A fitted model's guesses:

When the (100) surface plane of VMn₂SbO₆ (P2₁/c) (from the bulk band edges) is calculated with ML-HSE06 hybrid DFT, the ionization potential is 6.0 eV.